Surrogate-model predictions for known or invented materials (not calculations):

With ML-DFT-r2SCAN, we obtain for NBi$_{2}$O$_{4}$Br [P4/mmm, tetragonal] an electron mass (in the ab plane) of 0.52 m_e.

With ML-DFT-r2SCAN, we obtain for Ru$_{6}$Mo$_{33}$V$_{15}$Zr$_{10}$ [P4mm, tetragonal] a lowest plasmon of 11.1 eV.